Values estimated by a neural network for materials that may not exist:

When KLiO$_{4}$Zn$_{3}$ (space group P2, no. 3) is calculated with ML-r²SCAN+rVV10, the linear pressure coefficient of E$_{g}$ is 23 meV/GPa.
We ran ML-r2SCAN meta-GGA on AgCr$_{2}$HO$_{7}$ (space group P$\bar{1}$, no. 2) and found that its linear pressure coefficient of E$_{g}$ is -64 meV/GPa.
We ran ML-r2SCAN meta-GGA on BaNb3CoO10 (space group P1) and found that its linear pressure coefficient of E$_{g}$ is 6 meV/GPa.
When Al$_{2}$HgS$_{5}$Zn (space group P1, no. 1) is calculated with ML-r²SCAN+rVV10, the linear pressure coefficient of E$_{g}$ is 59 meV/GPa.